Estimates, from a fitted model

Columns: ML-estimated nanoindentation hardness [gigapascals]; ML-estimated melting point [K]; ML-estimated volume per atom [Å³ per atom]; ML-estimated Debye temperature Θ_D [K]
Be3Gd2O18Si6 (#192), 11, 1900, 11.8, 616
Ni0.4Fe0.24Co0.16Mo0.2, 3.4, 1500, 12.0, 420
LuFe1.7Ni0.3Si2, 8, 1700, 14.7, 415
P0.5Pt0.5Sn0.85Sb0.12Bi0.035, 5.0, 1100, 21, 236
Gd1.8O7Sn2Tb0.2 (#227), 12, 2200, 12.9, 492
C5Nb4Ta, 17, 3700, 11.0, 728
BaGa6, 3.7, 860, 22, 290
Ta0.9Re0.1, 4.2, 3000, 17.7, 274
CuS2Zn, 1.9, 1300, 18.5, 306
O12WYb6, 10, 2400, 12.8, 395
Sr3Al2Ge3, 3.3, 1400, 27, 276
Au3Ti, 2.7, 1600, 16.5, 218
P-3 Na2Si(PS3)2, 1.3, 750, 23, 248
K2La2Pt, 0.8, 1000, 42, 134
AsK3O3, 1.3, 950, 19.6, 270
HgSe2, 1.0, 790, 25, 160
Pd2Si2Sm (#139), 5.6, 1900, 17.2, 334
Ti3As0.03N1.26, 11, 2300, 12.9, 574
IrO7Rh2S, 11, 1400, 11.1, 379
Lu2Pd17, 1.8, 1800, 15.6, 266
Bi2YbZn2, 1.7, 1000, 27, 164
C5CrHfNbTaTi, 29, 2900, 10.8, 631
YP2, 7.5, 1700, 20, 408
Ag2Pd18Sb12Ti3Zr6, 4.7, 1400, 18.5, 223